# Learned estimates of DFT results for materials that may not exist (not calculations)

Calculations on the Ni host with Ir solute at T = 450 K with ML-r²SCAN yield a free energy of segregation to grain boundaries of -0.22 eV. With ML-HSE06, we obtain for AlH₆LiMn (P2₁/c) an electronic permittivity of 4.52. With ML-DD-RSH-CAM, we obtain for Li substituting for Ca in grossular (Al₂Ca₃O₁₂Si₃) (remark: further charges may be stable) a transition level above valence band (0/-1) of 2.52 eV. With an ML model of a dielectric-dependent hybrid + SOC, we obtain for LaIn0.25Lu0.75O3/LaAlO3 on SrGeO3(001) (remark: this method failed a lab check) a hole barrier from the first layer into the second of 0.64 eV. Calculations on Gd₃Si₅ on O-terminated diamond(110) with ML-r²SCAN yield an interface energy of -3.10 J/m². Calculations on amorphous Zr89Al6Mo5 with ML-r²SCAN (remark: a learned potential made the glass) yield a density of 6.50 g/cm³. Calculations on the (211) surface of Nb4WMo2Bi (Pmmm) with ML-r²SCAN yield a surface energy of 2.20 J/m². Calculations on the interface between Au₃Ag and amorphous zirconia, interfacial oxygen 2 nm⁻² with ML-r²SCAN (remark: a learned potential made the glass; this method failed a lab check) yield an effective work function of 5.39 eV. With ML-r2SCAN+U, we obtain for O₃PaTl (Fd3̄m) (at a temperature of 300 K) an isotopically pure lattice thermal conductivity of 2.50 W/(m K). Calculations on Cr₂Mn₂O₅ (C2/m) with ML-r²SCAN yield an estimated band gap of 1.10 eV. Calculations on CdZnGe2As4 (I-4) with ML-r2SCAN+rVV10 yield a mean lattice thermal conductivity with one isotope of each element at 300 K by the Boltzmann equation in r2SCAN of 10.4 W/(m K). With ML-r2SCAN+rVV10, we obtain for AgNa₂PS₄ (I4̄2m) a mean lattice thermal conductivity with one isotope of each element at 300 K by the Boltzmann equation in r2SCAN of 0.63 W/(m K).